{"compound": "Sc16Al12Sn", "space_group": "Cm", "method": "ML-r²SCAN", "enthalpy of formation [eV atom⁻¹]": -0.44}
{"compound": "triclinic Sr3LaBC25Cl5", "space_group": "P1, No. 1", "method": "ML-r²SCAN", "enthalpy of formation [eV atom⁻¹]": -0.63}
{"compound": "tetragonal YCoGa5", "space_group": "P4/mmm, No. 123", "method": "ML-r²SCAN", "enthalpy of formation [eV atom⁻¹]": -0.45}
{"compound": "HgAlAsTe", "space_group": "Pna21", "method": "ML-HSE06", "enthalpy of formation [eV atom⁻¹]": -0.38}
{"compound": "rhombohedral AuSn2SeTe3", "space_group": "R-3m, No. 166", "method": "ML-r²SCAN+rVV10", "enthalpy of formation [eV atom⁻¹]": -0.19}
{"compound": "orthorhombic Cs7K5O6", "space_group": "Amm2, No. 38", "method": "ML-r²SCAN+rVV10", "enthalpy of formation [eV atom⁻¹]": -1.15}
{"compound": "monoclinic Cs2CaV2O7", "space_group": "P21, No. 4", "method": "ML-r²SCAN", "enthalpy of formation [eV atom⁻¹]": -2.74}
{"compound": "trigonal Tl2Ag3CoO6", "space_group": "P-3m1, No. 164", "method": "ML-r²SCAN", "enthalpy of formation [eV atom⁻¹]": -0.64}